According to ML-r²SCAN, Sc6CSb2 (Fm-3m, cubic) has a resistivity–mean free path product (ρλ) of 23.6 ×10⁻¹⁶ Ω m².

At the ML-r²SCAN level, Ni12ZnTi3 (P4/mmm) shows a resistivity–mean free path product (ρλ) of 24.7 ×10⁻¹⁶ Ω m².

At the ML-r²SCAN level, Sn4CoMn (I422, tetragonal) shows a resistivity–mean free path product (ρλ) of 38.1 ×10⁻¹⁶ Ω m².

According to ML-r²SCAN, SnAl2La8 (C2/m, monoclinic) has a resistivity–mean free path product (ρλ) of 27.0 ×10⁻¹⁶ Ω m².

According to ML-r²SCAN, Fe4TbGe2 (R-3m, rhombohedral) has a resistivity–mean free path product (ρλ) of 16.1 ×10⁻¹⁶ Ω m².

At the ML-r²SCAN level, Sb6RuS (R-3, rhombohedral) shows a resistivity–mean free path product (ρλ) of 224 ×10⁻¹⁶ Ω m².

According to ML-r2SCAN+rVV10, SrTc3Se3 (R-3) has a resistivity–mean free path product (ρλ) of 59.7 ×10⁻¹⁶ Ω m².

According to ML-r²SCAN, La5Cu2Zn (I4/mcm) has a resistivity–mean free path product (ρλ) of 24.7 ×10⁻¹⁶ Ω m².